ML estimates (not calculations).

tetragonal Mn2NiGe (manganese nickel germanide) (space group #123) by ML-r²SCAN -> incompressibility 116 GPa
cubic scandium dihydride (space group #225), (331) facet by ML-PBEsol -> work function 2.58 eV
3C-SiC covered by a-Mg0.8Al0.2O1.1 by ML-r2SCAN with hybrid band edges (remark: a learned potential made the glass; this method failed a lab check) -> conduction band discontinuity (insulator relative to the semiconductor) 2.70 eV
amorphous Ga42La35Ni23 oxynitride with 8% N by ML-HSE06 (remark: a learned potential made the glass) -> predicted gap with tail states 4.00 eV
monoclinic SrSc2TiS6 (strontium scandium titanium sulfide) (space group #12), (001) facet by an ML model of the study of adsorption in HSE06 (starting from r2SCAN+rVV10's structures) -> sulfur adsorption energy calculated with the HSE06 hybrid functional 0.50 eV
Cs4Co2W2H7 (space group Pnnm) by ML-r²SCAN -> incompressibility 21.4 GPa
trigonal AgZn6Al3 intermetallic (space group #164) by ML-r²SCAN -> predicted Eg 0.00 eV
monoclinic Ca5SnTe6 (calcium tin telluride) (space group #12), Te vacancy defect (v_Te) by ML-DD-RSH-CAM (remark: further charges may be stable) -> donor level (0/+) above Ev 1.61 eV